Surrogate-model predictions

{"compound": "R-3m LaCuO2(01-12) on Pmc21 ScAlN2(100) [wurtzite (11-20)]", "method": "ML-r²SCAN+rVV10", "work per unit area to separate the interface into two free surfaces [J m⁻²]": 1.4}
{"compound": "tetragonal AgLaOS (001) deposited on NaCl-type LiI (110)", "method": "ML-r²SCAN+rVV10", "work per unit area to separate the interface into two free surfaces [J m⁻²]": 0.82}
{"compound": "face-centered cubic Al (110) deposited on hcp Er (10-11)", "method": "ML-r²SCAN+rVV10", "work per unit area to separate the interface into two free surfaces [J m⁻²]": 2.67}
{"compound": "body-centered cubic Ta (110) deposited on orthorhombic RuB2 (110)", "method": "ML-r²SCAN+rVV10", "work per unit area to separate the interface into two free surfaces [J m⁻²]": 5.44}
{"compound": "I4/mcm CuAl2(211) on Pm-3m CsPbCl3(100)", "method": "ML-r²SCAN+rVV10", "remark": "this method failed a lab check: work of separation", "work per unit area to separate the interface into two free surfaces [J m⁻²]": 0.64}
{"compound": "Fd-3m YRh2(111) on Pm-3m VRh3(110)", "method": "ML-r²SCAN+rVV10", "work per unit area to separate the interface into two free surfaces [J m⁻²]": 4.53}
{"compound": "Pm-3m BaZrO3(100) on P6222 CrSi2(10-10)", "method": "ML-r²SCAN+rVV10", "work per unit area to separate the interface into two free surfaces [J m⁻²]": 2.02}
{"compound": "hexagonal BaAg5 (0001) deposited on body-centered cubic V (100)", "method": "ML-r²SCAN+rVV10", "work per unit area to separate the interface into two free surfaces [J m⁻²]": 2.78}
{"compound": "Fm-3m Pt(100) on R-3 BiI3(01-12)", "method": "ML-r²SCAN+rVV10", "remark": "this method failed a lab check: work of separation", "work per unit area to separate the interface into two free surfaces [J m⁻²]": 1.7}
{"compound": "orthorhombic GeSe (100) deposited on cubic CdTe (110)", "method": "ML-r²SCAN+rVV10", "work per unit area to separate the interface into two free surfaces [J m⁻²]": 0.26}
{"compound": "Im-3m Fe(111) on Pm-3m LaPb3(111)", "method": "ML-r²SCAN+rVV10", "work per unit area to separate the interface into two free surfaces [J m⁻²]": 2.18}
{"compound": "cubic YP (100) deposited on cubic PtP2 (100)", "method": "ML-r²SCAN+rVV10", "remark": "this method failed a lab check: work of separation", "work per unit area to separate the interface into two free surfaces [J m⁻²]": 1.74}
{"compound": "hexagonal Be (0001) deposited on rhombohedral RbLuSe2 (0001)", "method": "ML-r²SCAN+rVV10", "remark": "this method failed a lab check: work of separation", "work per unit area to separate the interface into two free surfaces [J m⁻²]": 0.48}
{"compound": "orthorhombic Y4C5 (100) deposited on cubic NiAl (111)", "method": "ML-r²SCAN+rVV10", "work per unit area to separate the interface into two free surfaces [J m⁻²]": 2.01}
{"compound": "α-Ti3SiC2 (0001) deposited on rhombohedral RbTbSe2 (0001)", "method": "ML-r²SCAN+rVV10", "remark": "this method failed a lab check: work of separation", "work per unit area to separate the interface into two free surfaces [J m⁻²]": 0.57}
{"compound": "Cu (111)/α-MoB-type MoB (110)", "method": "ML-r²SCAN+rVV10", "remark": "this method has passed no lab check, and failed one on pairs that react", "reversible work per unit area to separate the interface into two free surfaces [J m⁻²]": 3.48}
{"compound": "tetragonal BaTiO3 (100) deposited on cubic AlP (100)", "method": "ML-r²SCAN+rVV10", "work per unit area to separate the interface into two free surfaces [J m⁻²]": 1.88}
{"compound": "trigonal La2O3 (01-11) deposited on trigonal ThCu2P2 (0001)", "method": "ML-r²SCAN+rVV10", "work per unit area to separate the interface into two free surfaces [J m⁻²]": 1.04}
{"compound": "Re (0001)/delafossite-type PtCoO2 (01−12)", "method": "ML-r²SCAN+rVV10", "remark": "this method has passed no lab check, and failed one on pairs that react", "reversible work per unit area to separate the interface into two free surfaces [J m⁻²]": 3.13}
{"compound": "P63/mmc Sm(0001) on P63/mmc Sr(0001)", "method": "ML-r²SCAN+rVV10", "work per unit area to separate the interface into two free surfaces [J m⁻²]": 1.3}
{"compound": "hexagonal LaGa2 (0001) deposited on MgCu2-type YNi2 (111)", "method": "ML-r²SCAN+rVV10", "work per unit area to separate the interface into two free surfaces [J m⁻²]": 2.81}
{"compound": "cubic Cu3VS4 (100) deposited on orthorhombic SrBi2Ta2O9 (100)", "method": "ML-r²SCAN+rVV10", "work per unit area to separate the interface into two free surfaces [J m⁻²]": 0.66}
{"compound": "tetragonal Mo5Si3 (100) deposited on anti-K2NiF4-type Ca4Bi2O (001)", "method": "ML-r²SCAN+rVV10", "remark": "this method failed a lab check: work of separation", "work per unit area to separate the interface into two free surfaces [J m⁻²]": 1.51}
{"compound": "hexagonal AlB2 (0001) deposited on TiSi2 (010) [Cmcm]", "method": "ML-r²SCAN+rVV10", "work per unit area to separate the interface into two free surfaces [J m⁻²]": 3.53}
{"compound": "hexagonal ZnS (0001)A deposited on rhombohedral Bi2Te2S (0001)", "method": "ML-r²SCAN+rVV10", "work per unit area to separate the interface into two free surfaces [J m⁻²]": 0.22}
{"compound": "Fm-3m Pt(100) on P4/mbm KAlF4(001)", "method": "ML-r²SCAN+rVV10", "remark": "this method failed a lab check: work of separation", "work per unit area to separate the interface into two free surfaces [J m⁻²]": 0.23}
{"compound": "hexagonal WC (10-11) deposited on hexagonal Cd (10-11)", "method": "ML-r²SCAN+rVV10", "work per unit area to separate the interface into two free surfaces [J m⁻²]": 2.42}
{"compound": "cubic Li2S (111) deposited on trigonal La2O2Se (0001)", "method": "ML-r²SCAN+rVV10", "work per unit area to separate the interface into two free surfaces [J m⁻²]": 1.31}
{"compound": "tetragonal WSi2 (001) deposited on enargite-type Cu3PSe4 (010)", "method": "ML-r²SCAN+rVV10", "remark": "this method failed a lab check: work of separation", "work per unit area to separate the interface into two free surfaces [J m⁻²]": 1.4}
{"compound": "cubic Yb (110) deposited on SiC (110) [F-43m]", "method": "ML-r²SCAN+rVV10", "remark": "this method failed a lab check: work of separation", "work per unit area to separate the interface into two free surfaces [J m⁻²]": 2.05}
{"compound": "hexagonal LaZn5 (11-21) deposited on cubic TaN (100)", "method": "ML-r²SCAN+rVV10", "work per unit area to separate the interface into two free surfaces [J m⁻²]": 1.82}
{"compound": "I4/mmm Th2N2Te(101) on P4mm BaTiO3(100)", "method": "ML-r²SCAN+rVV10", "work per unit area to separate the interface into two free surfaces [J m⁻²]": 2}